Output of a DFT surrogate for materials that may not exist

According to ML-r2SCAN+rVV10, SLi2 (P2, #3) has a pressure coefficient of the band gap dE_g/dP of 24 meV/GPa.
According to ML-r2SCAN+rVV10, Au2O3 (I-4, #82) has a pressure coefficient of the band gap dE_g/dP of 20 meV/GPa.
At the ML-r2SCAN level, Mn2(TeO3)F2 (Pnma, #62) shows a pressure coefficient of the band gap dE_g/dP of -53 meV/GPa.
At the ML-r2SCAN+U level, Ba2Co(SeO3)2Cl2 (P21/c) shows a pressure coefficient of the band gap dE_g/dP of -12 meV/GPa.
At the ML-r2SCAN level, SrBe2N2 (I4/mcm, #140) shows a pressure coefficient of the band gap dE_g/dP of 31 meV/GPa.
According to ML-r2SCAN, NaTaN2 (P-62m, #189) has a pressure coefficient of the band gap dE_g/dP of 0 meV/GPa.
According to ML-r2SCAN+rVV10, SnCa2Se3 (Immm) has a pressure coefficient of the band gap dE_g/dP of -41 meV/GPa.
According to ML-r2SCAN+U, NiIn2PdO6 (R-3, #148) has a pressure coefficient of the band gap dE_g/dP of 8 meV/GPa.
At the ML-r2SCAN level, YSn7F12 (P-1, #2) shows a pressure coefficient of the band gap dE_g/dP of -90 meV/GPa.
According to ML-r2SCAN, PdRuN2Cl2O14 (P21, #4) has a pressure coefficient of the band gap dE_g/dP of 11 meV/GPa.
At the ML-r2SCAN level, AlF3 (Fd-3m) shows a pressure coefficient of the band gap dE_g/dP of 79 meV/GPa.
At the ML-r2SCAN+rVV10 level, TlScSe2 (R-3m, #166) shows a pressure coefficient of the band gap dE_g/dP of -80 meV/GPa.
At the ML-r2SCAN+U level, Ba2Ca3MnCd2F16 (C2) shows a pressure coefficient of the band gap dE_g/dP of -1 meV/GPa.
According to ML-r2SCAN+U, BaNi8Pd2O16 (Pm, #6) has a pressure coefficient of the band gap dE_g/dP of -1 meV/GPa.
At the ML-r2SCAN level, Cd4Ga6O12S (I-43m) shows a pressure coefficient of the band gap dE_g/dP of 34 meV/GPa.
According to ML-r2SCAN+U, CaZr(ScO3)2 (P4/n, #85) has a pressure coefficient of the band gap dE_g/dP of 6 meV/GPa.
At the ML-r2SCAN+U level, CuNiSe2O8 (C2/c) shows a pressure coefficient of the band gap dE_g/dP of -12 meV/GPa.
According to ML-r2SCAN, PdP2 (P21/c, #14) has a pressure coefficient of the band gap dE_g/dP of 7 meV/GPa.
According to ML-r2SCAN, Sn2GeRuS4 (Cmc21) has a pressure coefficient of the band gap dE_g/dP of -12 meV/GPa.
According to ML-r2SCAN, Cs4Hf5O12 (P-3m1, #164) has a pressure coefficient of the band gap dE_g/dP of 1 meV/GPa.
According to ML-r2SCAN, SrPtO3 (P6322) has a pressure coefficient of the band gap dE_g/dP of 8 meV/GPa.
According to ML-r2SCAN, KAgZrS3 (Cmcm, #63) has a pressure coefficient of the band gap dE_g/dP of -18 meV/GPa.
At the ML-r2SCAN level, K2AsS3 (C2/m, #12) shows a pressure coefficient of the band gap dE_g/dP of 13 meV/GPa.
At the ML-r2SCAN level, NaZnRhF6 (P-31c, #163) shows a pressure coefficient of the band gap dE_g/dP of 6 meV/GPa.